These calculated values have been blurred a little, so none is exact

compound; space group; case; functional; remark; result
zircon-type HfSiO₄; I4₁/amd; migration of the Pd interstitial, q=+2; approximate r2SCAN; -; migration barrier height along [0 0 1] 0.74 eV
beta-Ga2O3; C2/m; Be on Ga's site next to Cl on O's site; approximate HSE06; -; pairing energy (Fermi level at the host's own trapped hole's level, positive if bound) 0.59 eV
β-Si₃N₄; P6₃/m; migration of the vanadium interstitial, q=+2, unpaired electrons: 3; approximate r2SCAN; -; migration barrier height along [0 0 1] 0.98 eV
theta-Al₂O₃; -; complex of Mg on the Al site and an Al vacancy; approximate HSE06; "the host may rearrange around Mg_Al–v_Al(+1); Mg_Al–v_Al can rearrange into a lower defect"; (+/−) charge transition level above the VBM 0.95 eV
GaN; P63mc; Sn migration by the interstitial mechanism, wurtzite, charge +4; approximate r2SCAN; In r2SCAN a form with the displaced host atom further from the guest, or the host further rearranged, lies up to 0.5 eV below the lowest compact form; migration barrier within the (0 0 1) plane 1.47 eV
3C-SiC; F-43m; O on C's site next to a vacancy of C; approximate HSE06; -; (+/0) charge transition level above the VBM 2.31 eV
C; Fd-3m; complex of a substitutional Mg impurity and a substitutional P impurity; approximate HSE06; -; pairing energy ((Mg_C–P_C)• formed from Mg_C× + P_C•, positive if bound) 0.96 eV
anatase TiO₂; -; complex of Nb on the Ti site and a Ti vacancy; approximate HSE06; "the host may rearrange around Nb_Ti–v_Ti(0); the host may rearrange around v_Ti(0)"; pairing energy (neutral pair from neutral constituents, positive if bound) 1.7 eV
zincite (ZnO); -; complex of Mg on the Zn site and Na on the Zn site; approximate HSE06; a level of Mg_Zn–Na_Zn(0) may be missing; (0/−) charge transition level above the VBM 0.56 eV
cubic Y₂O₃; Ia-3; oxygen–yttrium divacancy; approximate HSE06; -; (2−/3−) charge transition level above the VBM 5.28 eV
HfZrO₄; Pc; hafnium–oxygen divacancy, long-range-ordered alloy; approximate HSE06; "the host may rearrange around v_Hf–v_O(+2); a lower state of v_Hf–v_O(+2) may be missing; v_Hf(0) can rearrange into a lower defect; the host may rearrange around v_Hf(0); v_Hf can rearrange into a lower defect"; pairing energy ((V_Hf–V_O)•• formed from V_Hf× + V_O••, positive if bound) 1.35 eV
Ge-I; -; complex of a substitutional Bi impurity and an O interstitial; approximate HSE06; the host may rearrange around Bi_Ge–O_i(-1); pairing energy ((Bi_Ge–Oᵢ)′ formed from Bi_Ge• + Oᵢ× + 2 e⁻, positive if bound) -0.14 eV
zinc-blende CdTe; -; cadmium divacancy; approximate HSE06; "v_Cd–v_Cd(0) can rearrange into a lower defect; the host may rearrange around v_Cd–v_Cd(0); v_Cd–v_Cd can rearrange into a lower defect"; (0/2−) charge transition level above the VBM 1.05 eV
rutile GeO₂; P4₂/mnm; complex of Al on the Ge site and N on the O site; approximate HSE06; Al_Ge–N_O(+3) has rearranged away from the named sites; (3+/−) charge transition level above the VBM 1.19 eV
bixbyite In2O3; Ia-3; C on O's site next to Zr on In's site; approximate HSE06; "C_O–Zr_In(+7) may not be converged; the host may rearrange around C_O–Zr_In(+5); C_O–Zr_In(+5) may not be converged"; (7+/5+) charge transition level above the VBM 0.79 eV
polar orthorhombic HfO₂; Pca2₁; complex of F on the O site and N on the O site; approximate HSE06; F_O–N_O(+5) may not be converged; pairing energy ((F_O–N_O)••••• formed from F_O• + N_O••••, positive if bound) -0.77 eV
bcc Ta; Im-3m; vacancy-assisted diffusion of substitutional Ni on Ta sites; approximate r2SCAN; -; migration energy (E_m) for three-dimensional transport 1.63 eV
rhombohedral LaAlO₃; -; complex of Mg on the Al site and N on the O site; approximate HSE06; -; pairing energy ((Mg_Al–N_O)•••• formed from Mg_Al× + N_O••••, positive if bound) 0.89 eV
BN; P63/mmc; Cl migration by the interstitial mechanism, hexagonal, charge -1; approximate r2SCAN; -; migration barrier within the (0 0 1) plane 0.36 eV
wurtzite BeO; P6₃mc; vacancy-assisted diffusion of substitutional C on O sites, q=-2; approximate HSE06; At the highest saddle the closed shell isn't the lowest electronic state; migration barrier within the (0 0 1) plane 5.51 eV
zinc-blende AlAs; F-43m; O on As's site; approximate HSE06; -; (+/0) charge transition level above the VBM 1.71 eV
ordered crystalline InGaZnO₄; P2/m; migration of the Ta interstitial, q=+5; approximate HSE06; "The r2SCAN search in the smaller supercell gave a path whose top lies 0.4 eV above this path's highest saddle in that same cell; In r2SCAN a form with the displaced host atom further from the guest, or the host further rearranged, lies up to 1.2 eV below the lowest compact form"; migration barrier height along [0 1 0] 1.68 eV
diamond cubic Si; Fd-3m; Se on Si's site next to Sn on Si's site; approximate HSE06; -; pairing energy ((Se_Si–Sn_Si)•• formed from Se_Si•• + Sn_Si×, positive if bound) 0.91 eV
c-BAs; -; complex of Si on the B site and Si on the B site; approximate HSE06; -; pairing energy ((Si_B–Si_B)•• formed from Si_B• + Si_B•, positive if bound) -0.9 eV